crystal & symmetry & system & functional & remark & result \\
\hline
SrLaRu2Ge2(001) slab & Pmma, orthorhombic & - & ML-r2SCAN & - & surface energy γ 0.36 J/m2 \\
Sr-terminated SrSnO3(010)–Nb(110) interface & - & - & ML-r2SCAN+rVV10 & this method failed a lab check & reversible work per unit area to separate the interface into two free surfaces 1.32 J/m2 \\
SrAg2TeSe & P3m1 & Si on Ag's site & ML-HSE06 & further charges may be stable & E(0/+) - E_VBM 1.29 eV \\
MnCr2F8(102) slab & I-42m, tetragonal & from the bulk band edges & ML-r2SCAN+U & - & ionization potential 7.43 eV \\